These calculated values have been blurred a little, so none is exact.

Approximate r2SCAN | diffusion of interstitial silicon in bulk 2H-molybdenum disulfide (+2 charge state) | migration barrier (within the (0 0 1) plane) | 1.24 eV
The entry for the interface between Al0.5Ga0.5As and the GaAs(001) substrate records the approximate r2SCAN conduction band offset (Al0.5Ga0.5As less GaAs) as 0.3 eV.
Applied to SnSe2 on ZrNCl (remark: this method failed a lab check: barrier for holes), approximate r2SCAN+rVV10 with HSE06 band edges gives the hole barrier from the lower sheet into the upper as about -0.96 eV.
The transition level below conduction band (-3/-5) that approximate HSE06 assigns to a complex of a phosphorus dopant on a silicon site and a germanium dopant on a silicon site (PSi–GeSi) in beta-silicon nitride (P63/m, hexagonal) (remark: Ge_Si–P_Si(-3) has rearranged away from the named sites; some electrons of Ge_Si–P_Si(-3) may be the host's own; Ge_Si–P_Si(-5) has rearranged away from the named sites; some electrons of Ge_Si–P_Si(-5) may be the host's own; Ge_Si–P_Si(-5) may not be converged) is about 0.66 eV.
Evaluating the binding energy (positive if they attract) (Fermi level at mid-gap) for a complex of an yttrium dopant on a zirconium site and a carbon dopant on an oxygen site (YZr–CO) in monoclinic zirconia with approximate HSE06 gives about 1.31 eV.
